To the reader: each result here is what a machine-learned model estimates the named functional would give, not a calculation or measurement. Some random noise has been added.

With ML-r2SCAN+rVV10, the relaxed work of separation for a layer of chromium(110) on a substrate of potassium chloride (110) with Ti at a dose of 3.6e14 cm^-2 sandwiched between them (remark: this method failed a lab check: a work of adhesion's change between two substrates) is 1.0 J/m².
The ML-r2SCAN+rVV10 data give the impurity-modified work of separation for sodium chloride (110) covered first with B at 4.6 atoms per nm² and then with molybdenum(110) (remark: this method failed a lab check: a work of adhesion's change between two substrates) as 0.5 J/m².
The entry for tungsten(110)/polar orthorhombic hafnia-type zirconia(110) with an amount of O equivalent to 1/3 ML between film and substrate (remark: this method failed a lab check: a work of adhesion's change between two substrates) records the ML-r2SCAN+rVV10 work of separation as 1.6 J/m².
For the indium(101)/titanium nitride (110) junction incorporating a sheet density of 6.6e14 P atoms per cm² (remark: this method has passed no lab check, and failed one on pairs that react), the relaxed separation work at the ML-r2SCAN+rVV10 level of theory is about 1.2 J/m².
In the case of silver(001) bonded to Ta-terminated Ta2AlC(0001) with Mn at 4.1 atoms per nm² in between (remark: this method has passed no lab check, and failed one on pairs that react), the relaxed separation work from ML-r2SCAN+rVV10 is 3.05 J/m².
Modelling nickel monoaluminide (110) bonded to N-terminated ε-TaN-type tantalum nitride (11-21) with 0.83 ML of O in between (remark: this method has passed no lab check, and failed one on pairs that react) with ML-r2SCAN+rVV10, one finds that the relaxed work of separation is 2.85 J/m².
Q: What is the ML-r2SCAN meta-GGA segregation energy (best interface site versus semiconductor bulk, negative values favour pile-up) for the Pt2Ge/silicon(111) interface with Zn at a site normally held by Si (remark: an idealized interface)? A: -1.72 eV.
For the complex formed by fluorine at the oxygen position and phosphorus at the yttrium position (F_O–P_Y) in C-type yttria, the ML-HSE06 hybrid DFT pairing energy (energy cost of separating the pair) for neutral pair from neutral constituents is 0.94 eV.
What does ML-HSE06 hybrid DFT give for the binding energy (positive if they attract) (between neutral defects) of Bi at the O position complexed with Si at the O position (Bi_O–Si_O) in cubic In₂O₃? -0.18 eV.
The ML-r2SCAN meta-GGA functional places the interfacial dopant segregation energy for H at an interstitial site at the germanium(100) face beneath a layer of a-AlLaO3 (remark: an idealized interface; a learned potential made the glass) at -2.08 eV.
ML-r2SCAN meta-GGA segregation energy per dopant atom for the Ga_Si substitutional defect at the buried interface of palladium-covered silicon(110) (remark: an idealized interface): about -0.67 eV.
